Approximate values: calculated results with some random noise added.

Question: For Pnma CaSnO3(001) on P31c Si3N4(10-10), what is the VBO (CaSnO3 relative to Si3N4) in approximate r2SCAN+rVV10 with HSE06 band edges? Answer: -2.36 eV.
Note that the approximate r2SCAN+rVV10 ideal work of separation (W_sep) for orthorhombic V2B3(010) deposited on loellingite FeAs2(101) (remark: this method failed a lab check: work of separation) is 4.4 J m⁻².
In this work, the electron barrier height shift for the P-on-Si defect in atomic layer 2 (site 1, next to 4 Si atoms) of the Si/amorphous Co0.50Si0.50 junction, sample 2 at the approximate HSE06 + SOC level is -0.4 eV.
The approximate r2SCAN number for the interface segregation energy with respect to a bulk-like site in GaP of Li as an interstitial at the interface of GaP on Si(001) (0.84×10¹⁴ per cm²) is -0.39 eV.
Approximate r2SCAN predicts the impurity-vacancy binding energy (positive for attraction) for W migration by the vacancy mechanism in Mo (Im-3m, bcc, on Mo's site, paired with a vacancy of Mo) to be about 0.02 eV.
For the cubic Mg2Ge(111)/rhombohedral Fe2O3(0001) heterointerface, the VBO (Mg2Ge relative to Fe2O3) at the approximate r2SCAN+rVV10 with HSE06 band edges level of theory is 1.9 eV.
